Estimates from a network trained on simulations.

crystal; symmetry; system; method; remark; result
W(110) on CaMoO4(001) (scheelite structure); -; -; ML-r2SCAN+rVV10; this method failed a lab check; ideal work of separation 1.7 J/m²
BaSiO3; P212121; neutral O vacancy, O-rich; ML-r2SCAN; -; energy of formation 5.7 eV